{"compound": "I4/mmm MoSi2(101) on R-3m TlBiTe2(01-12)", "method": "ML-r2SCAN+rVV10 with HSE06 band edges", "remark": "this method failed a lab check", "electron barrier [eV]": -0.32}
{"compound": "Pm-3m PrCd(110) on C2/c LaNbO4(010)", "method": "ML-r2SCAN+rVV10 with HSE06 band edges", "remark": "this method failed a lab check; 4f levels left out", "electron barrier [eV]": 0.52}